Estimated by a model fitted to DFT

Compound, Theory, Remark, Work of separation [J/m²]
cubic LaRu2(111)/face-centered cubic Rh(111) junction, estimated r2SCAN+rVV10, -, 3.6
cubic Nb3Al2C(100)/orthorhombic CaSO4(010) junction, estimated r2SCAN+rVV10, this method failed a lab check: work of separation, 1.1
R-3m YOF(01-12) on Pnma SrIn2O4(100), estimated r2SCAN+rVV10, -, 1.1
P63/mmc WS2(0001) on Fm-3m Ba2MgWO6(111), estimated r2SCAN+rVV10, -, 0.5